Within ML-r2SCAN with HSE06's shift, amorphous Si$_{16.3}$Y$_{15.1}$Al$_{10.5}$O$_{32.6}$N$_{25.6}$ (remark: a learned potential made the glass; this method failed a lab check) is found to have a predicted optical band gap (Tauc) of 4.41 eV.
SiGe (Ge fraction 0.875)/SiGe (Ge fraction 0.375), (001) orientation, at the in-plane lattice constant of Ge was studied in ML-HSE06+SOC (remark: this method failed a lab check), where its CBM of the second layer relative to the first layer equals -0.48 eV.
MnAlZrO$_5$ [Cmc2$_1$] was studied in ML-r2SCAN+U and PBEsol+U, where its ε$_∞$ equals 4.71.
Within ML-r2SCAN+rVV10 with HSE06 band edges, the AuIn$_2$ (111)/1L-MoTe$_2$ junction (remark: this method failed a lab check) is found to have an electron injection barrier of 0.53 eV.
Rb$_3$FeHSe$_4$S [P$\bar{1}$] was studied in ML-r2SCAN, where its bulk modulus K equals 14.2 GPa.
C$_{30}$H$_{22}$Co$_2$N$_4$O$_{10}$ [P$\bar{1}$] was studied in ML-r2SCAN+rVV10, where its hole effective mass equals 15.7 m₀.
Within an ML model of the study of adsorption in HSE06+D4 (starting from r2SCAN's structures), Hg$_2$CdMnTe$_3$S(010) [Cm] is found to have a CO adsorption energy (HSE06+D4) of -0.34 eV.
The silicon self-interstitial in SrSi$_4$O$_9$ [P$\bar{6}$c2] (in the growth regime where the defect forms most readily) was studied in ML-r2SCAN with HSE06 band edges (remark: further charges may be stable), where its defect formation energy E^f for a mid-gap Fermi level equals 3.65 eV.
Within ML-r2SCAN, Hf$_3$Sc on top of amorphous SiO$_2$ (remark: a learned potential made the glass) is found to have an ideal work of separation with unrelaxed surfaces of 3.54 J/m^2.
CaYZn$_3$(170) [Cmcm] was studied in ML-r2SCAN+rVV10, where its work function φ equals 3.35 eV.
Within ML-r2SCAN, Sr$_8$Pd$_{23}$CrO$_{32}$(100) [I$\bar{4}$m2] is found to have a work function φ of 3.34 eV.
Cadmium-site lithium in Cu$_2$CdGeSe$_3$S [Cm] was studied in ML-r2SCAN with HSE06 band edges (remark: further charges may be stable), where its (0/-) CTL above the VBM equals 0.03 eV.
NaCr$_2$O$_4$ [Amm2] was studied in ML-r2SCAN, where its ω$_p$ equals 1.18 eV.
CsSnBi [Cmc2$_1$] (temperature: 300) was studied in ML-r2SCAN, where its isotropic average of the lattice thermal conductivity tensor at 300 K without isotopic disorder (phonon Boltzmann equation, r2SCAN meta-GGA) equals 0.34 W/m-K.
amorphous Si$_{23.3}$Y$_{13.9}$Mg$_{3.7}$O$_{35.5}$N$_{23.7}$ was studied in ML-r2SCAN with HSE06's shift (remark: a learned potential made the glass; this method failed a lab check), where its predicted optical band gap (Tauc) equals 4.63 eV.
Within ML-r2SCAN+rVV10, GdSn$_{16}$AsTe$_{30}$ [P1] is found to have a shear modulus G of 11.2 GPa.
a cubic PbS (110)/cubic La$_2$O$_3$ (110) heterostructure was studied in ML-r2SCAN+rVV10 with HSE06 band edges, where its VBM of the film relative to the substrate equals 2.21 eV.
Within ML-RPBE, Mg$_3$Pd$_8$Se$_5$(0001) [R$\bar{3}$m] is found to have an energy of hydrogen adsorption with the revised Perdew–Burke–Ernzerhof (RPBE) functional of -0.05 eV.
Cl on O's site in WO2F2 [Pmc21] was studied in ML-HSE06 (remark: further charges may be stable), where its (+/0) CTL above the VBM equals 3.29 eV.
Within ML-r2SCAN, La$_2$ScZn$_2$Ag$_8$Ru [P$\bar{6}$m2] is found to have a bulk modulus K of 88 GPa.
MgAl$_9$V$_3$Au$_2$O$_{22}$(010) [P2/c] (from the bulk band edges) was studied in ML-r2SCAN, where its ionisation energy equals 5.36 eV.
Within ML-HSE06, LaRhO$_3$(010) [Pnma] (from the bulk band edges) is found to have an ionisation energy of 6.27 eV.
Sc$_2$ZnSi$_3$S$_8$ [P2$_1$/m] was studied in ML-HSE06, where its ε$_∞$ equals 6.17.
Within ML-HSE06+SOC, GeSn (Sn fraction 0.125)/SiGe (Ge fraction 0.6875), (110) orientation, at the in-plane lattice constant of B (remark: this method failed a lab check) is found to have a CBM of the second layer relative to the first layer of 0.27 eV.
Within ML-r2SCAN+rVV10 with HSE06 band edges, half-Heusler DyNiSb (110) with a face-centered cubic Pt (111) overlayer (remark: this method failed a lab check; 4f levels left out) is found to have an electron injection barrier of 0.17 eV.
La$_2$Ga$_2$Te [R$\bar{3}$m] was studied in ML-r2SCAN+rVV10, where its bulk modulus K equals 67 GPa.
Interstitial Zn in Mg4ZnS5 [P21] was studied in ML-r2SCAN with HSE06 band edges (remark: further charges may be stable), where its (+/0) CTL above the VBM equals 2.91 eV.
Within ML-r2SCAN+rVV10, a stack of two GaPbTe monolayers (remark: this method failed a lab check) is found to have a work of separation of 0.263 J/m^2.
Ca$_4$Al$_{16}$Cd$_7$As [P6/mmm] was studied in ML-r2SCAN, where its enthalpy of formation equals -0.17 eV/atom.
Within ML-r2SCAN, BiCuMo$_2$O$_8$(010) [P$\bar{1}$] (from the bulk band edges) is found to have an ionisation energy of 4.92 eV.
Within ML-HSE06, oxygen-site fluorine in TbPO$_4$ [I4$_1$/amd] (remark: further charges may be stable; 4f levels left out) is found to have a (+/0) CTL above the VBM of 4.85 eV.
amorphous Te$_{15.7}$Ta$_{10.5}$Nb$_{4.6}$O$_{69.2}$ was studied in ML-r2SCAN with HSE06's shift (remark: a learned potential made the glass; this method failed a lab check), where its predicted optical band gap (Tauc) equals 3.81 eV.